Rough figures, taken from calculations and perturbed at random.

Modelling the Be$_{Ga}$-v$_{Ga}$ associate in beta-Ga$_{2}$O$_{3}$ (remark: Be_Ga–v_Ga(0) can rearrange into a lower defect; Be_Ga–v_Ga can rearrange into a lower defect) with approximate HSE06, one finds that the metastable (0/−1) acceptor level below the conduction band is about 2.5 eV.
Result for crystalline W3MoN4 on amorphous ZrO2 (remark: a learned potential made the glass), approximate r2SCAN level, unrelaxed work of adhesion: about 2.99 J/m^2.
For CaI2 on CH, we find the approximate r2SCAN+rVV10 with HSE06 band edges conduction band offset (CaI$_{2}$ relative to CH) to be -1.35 eV.
Property: impurity transfer energy from bulk In$_{0.5}$Ga$_{0.5}$As to bulk In$_{0.5}$Al$_{0.5}$As; system: N_As at the In$_{0.5}$Al$_{0.5}$As/In$_{0.5}$Ga$_{0.5}$As(001) interface (1.44×10¹⁴ atoms/cm²); approximate r2SCAN value: about -0.74 eV.
Estimated (−4/−6) transition level below the conduction band for the C$_{Al}$-Ge$_{Al}$ associate in sapphire (Al$_{2}$O$_{3}$) (remark: C_Al–Ge_Al(-4) can rearrange into a lower defect; C_Al–Ge_Al(-4) has rearranged away from the named sites; the host may rearrange around C_Al–Ge_Al(-4); C_Al–Ge_Al(-4) may not be converged; C_Al–Ge_Al(-6) has rearranged away from the named sites; some electrons of C_Al–Ge_Al(-6) may be the host's own; C_Al–Ge_Al(-6) may not be converged) (approximate HSE06): 0.37 eV.
The value we adopt for the approximate HSE06 with spin–orbit coupling energy of segregation from the bulk of S_Si in the film at the a-Ti$_{0.50}$Si$_{0.50}$/Si interface (wide sample 2, site 1, coordination: 2 Ti, 4 Si) is -2.16 eV.
For the metastable (+6/+5) transition level above the valence band of the C$_{O}$-H$_{i}$ associate in bixbyite In$_{2}$O$_{3}$ (remark: the host may rearrange around C_O–H_i(+5); C_O–H_i(+5) may not be converged), approximate PBE0 yields about 1.1 eV.
In this work, the metastable (−1/−2) double acceptor level above the valence band for the Al$_{Hf}$-Y$_{Hf}$ associate in ferroelectric orthorhombic HfO$_{2}$ at the approximate HSE06 level is about 0.57 eV.
The strongest segregation energy that approximate r2SCAN assigns to tungsten containing dissolved hafnium at 900 kelvin is about -0.6 eV.
Approximate HSE06 (+1/0) donor level above the valence band for Be on B's site next to N on B's site in h-BN (P63/mmc): about 1.74 eV.
The binding energy of the complex (neutral defects, positive means attraction) for the F$_{S}$-v$_{Mo}$ associate in 2H-MoS$_{2}$ (P6$_{3}$/mmc, no. 194), according to approximate HSE06, is 2.92 eV.
The approximate r2SCAN+rVV10 value of the rigid work of separation for the Pt(110)/1L-α-In$_{2}$Se$_{3}$ (octahedral In down) junction is about 1.8 J/m^2.
The approximate r2SCAN number for the site energy when replacing silicon in the interior of Si$_{0.5}$Ge$_{0.5}$, with the main interface site taken as zero of substitutional Be on Ge or Si sites at the Si$_{0.5}$Ge$_{0.5}$/Si(111) interface (1.95×10¹⁴ atoms/cm²) (remark: the alloy is an ordered stand-in) is about -0.01 eV.
Approximate r2SCAN | the Zr$_{Hf}$-O$_{i}$ associate in ferroelectric orthorhombic HfO$_{2}$ (remark: the host may rearrange around Zr_Hf–O_i(+2)) | metastable (+2/+1) double donor level above the valence band | about 0.01 eV
